Surrogate-model predictions

Task: estimate the estimated r2SCAN result for Y on the Si site paired with a Si vacancy carrying total charge +1 in Si (Fd-3m) (diamond-cubic).
Answer: diffusion barrier 2.26 eV

Task: estimate the surrogate HSE06 result for the Si_C-V_C pair in 4H-SiC.
Answer: binding energy of the -2 complex 1.37 eV

Task: estimate the estimated r2SCAN result for mobile interstitial Cd in the 0 charge state in α-Al2O3.
Answer: rate-limiting migration barrier 1.36 eV

Q: What does ML-estimated HSE06 give for the Be_Hf-Nb_Hf pair in monoclinic HfO2 (P21/c)?
A: The binding energy at E_F = the host's own trapped hole's level is 0.04 eV.

Task: estimate the surrogate HSE06 result for the Nb_Ga-Si_Ga pair in β-Ga2O3.
Answer: energy gain upon Nb_Ga(0) + Si_Ga(+1) → Nb_Ga–Si_Ga(+1) 0.01 eV

Q: What does surrogate HSE06 give for Ti occupying one Zr site with the Be-on-Zr substitution as its nearest neighbour in monoclinic ZrO2 (remark: shallow levels aren't counted)?
A: The +2/+1 thermodynamic level (from VBM) is 0.39 eV.

Q: What does ML-HSE06 give for the In_Al-Ti_Al pair in wurtzite AlN?
A: The binding energy (positive if they attract) (In_Al(0) + Ti_Al(+1) → In_Al–Ti_Al(+1)) is 0.02 eV.